Rh(001) on In2O3(01−12) (corundum structure) | ML-r2SCAN+rVV10 with HSE06 band edges | electron Schottky barrier 0.03 eV
B2O3(01−11)/Cu(111) interface | ML-r2SCAN+rVV10 with HSE06 band edges | electron Schottky barrier 3.23 eV